Estimated by a model fitted to DFT

We ran estimated hybrid DFT (HSE06) on a complex of hafnium-site indium and an interstitial chromium atom ($\mathrm{In_{Hf}}$–$\mathrm{Cr_{i}}$) in monoclinic HfO$_{2}$ in P2$_{1}$/c, monoclinic and found that its E$_{b}$ (positive means attraction) for neutral defects is 3.74 eV. We ran estimated hybrid DFT (HSE06) on a complex of aluminum-site lanthanum and nitrogen-site sulfur (LaAl–SN) in wurtzite AlN in P6$_{3}$mc, hexagonal and found that its E$_{b}$ (positive means attraction) for $\mathrm{La_{Al}}^{0}$ + $\mathrm{S_{N}}^{+1}$ -> ($\mathrm{La_{Al}}$–$\mathrm{S_{N}}$)$^{+1}$ is 0.05 eV.